Mg2HgSnP4 in I-4, no. 82 | ML-HSE | estimated E_g^dir 1.58 eV
K15Te3P6IrPt3 in P6_3/mmc, no. 194 | ML-r2SCAN+rVV10 | estimated E_g^dir 0.65 eV
Cd2AuInS4 in Fmm2, no. 42 | ML-r²SCAN | estimated E_g^dir 1.40 eV
Tb3O2(SO3)2Cl in Pnma, no. 62 | ML-HSE (remark: 4f levels left out) | estimated E_g^dir 5.86 eV
Gd2ZrH24N24O23 in P-62c, no. 190 | ML-HSE | estimated E_g^dir 4.04 eV
Cr(CO3)(O2) in P1 | ML-r2SCAN+U+rVV10 | estimated E_g^dir 1.73 eV
SnH2F2 in Im-3m, no. 229 | ML-HSE | estimated E_g^dir 4.86 eV
Al4VCl6F in Pm-3m | ML-HSE | estimated E_g^dir 2.22 eV
Al3As4P3S18 in I-4, no. 82 | ML-HSE | estimated E_g^dir 3.13 eV
Ba3MnSiGeS4O4 in P1, no. 1 | ML-HSE | estimated E_g^dir 3.74 eV
Li4FeGeO6 in C2, no. 5 | ML-HSE | estimated E_g^dir 1.85 eV
ThTi2Pb9O24 in P-421m | ML-r²SCAN | estimated E_g^dir 0.67 eV